formula & functional & remark & result \\
\hline
TaBO$_4$ (100) covered by In$_2$O$_3$ (100), fit 2 & ML-r2SCAN+rVV10 with HSE06 band edges & - & valence band lineup (In$_2$O$_3$ measured from TaBO$_4$) 0.52 eV \\
KMnF$_3$ (111) covered by HfSiO$_4$ (100) & ML-r2SCAN+rVV10 with HSE06 band edges & - & valence band lineup (HfSiO$_4$ measured from KMnF$_3$) -1.49 eV \\
LaFeO$_3$ (100) covered by AlP (110) & ML-r2SCAN+rVV10 with HSE06 band edges & - & valence band lineup (AlP measured from LaFeO$_3$) 2.07 eV \\
Cmcm InVO4(010) on R-3 SbI3(0001) & ML-r2SCAN+rVV10 with HSE06 band edges & - & valence band lineup (InVO$_4$ measured from SbI$_3$) -3.33 eV \\
SnO (001) covered by LiCl (100) & ML-r2SCAN+rVV10 with HSE06 band edges & - & valence band lineup (LiCl measured from SnO) -3.60 eV \\
hexagonal MoTe$_2$ (0001) covered by orthorhombic BiVO$_4$ (010) & ML-r2SCAN+rVV10 with HSE06 band edges & - & valence band lineup (BiVO$_4$ measured from MoTe$_2$) -2.71 eV \\
MoO$_3$ (100) covered by HgI$_2$ (001) & ML-r2SCAN+rVV10 with HSE06 band edges & - & valence band lineup (HgI$_2$ measured from MoO$_3$) 2.77 eV \\
CsS (010) covered by Li$_2$S (110) & ML-r2SCAN+rVV10 with HSE06 band edges & - & valence band lineup (Li$_2$S measured from CsS) -0.83 eV \\
AlInAs$_2$ (100) [zincblende (110)] covered by AgCuS (010) & ML-r2SCAN+rVV10 with HSE06 band edges & - & valence band lineup (AgCuS measured from AlInAs$_2$) 0.10 eV \\
P63/mmc GaS(0001) on P21/c Ba2TiO4(010) & ML-r2SCAN+rVV10 with HSE06 band edges & - & valence band lineup (GaS measured from Ba$_2$TiO$_4$) -0.50 eV \\
Tb$_2$O$_2$Te (102) covered by MgAl$_2$C$_2$ (10-11), fit 2 & ML-r2SCAN+rVV10 with HSE06 band edges & 4f levels left out & valence band lineup (MgAl$_2$C$_2$ measured from Tb$_2$O$_2$Te) 0.46 eV \\
RbLuO$_2$ (0001) covered by TlInS$_2$ (0001) & ML-r2SCAN+rVV10 with HSE06 band edges & - & valence band lineup (TlInS$_2$ measured from RbLuO$_2$) 1.57 eV \\
Si (100) covered by PtS$_2$ (0001), fit 3 & ML-r2SCAN+rVV10 with HSE06 band edges & - & valence band lineup (PtS$_2$ measured from Si) 0.16 eV \\
P2/c MgWO4(110) on P21/c La2SiO5(010), fit 2 & ML-r2SCAN+rVV10 with HSE06 band edges & - & valence band lineup (MgWO$_4$ measured from La$_2$SiO$_5$) -0.80 eV \\
trigonal SiO$_2$ (10-10) covered by La$_2$O$_2$Te (103) & ML-r2SCAN+rVV10 with HSE06 band edges & - & valence band lineup (La$_2$O$_2$Te measured from SiO$_2$) 3.92 eV \\
P-3m1 CaMg2N2(0001) on F-43m BP(110) & ML-r2SCAN+rVV10 with HSE06 band edges & - & valence band lineup (CaMg$_2$N$_2$ measured from BP) 0.74 eV \\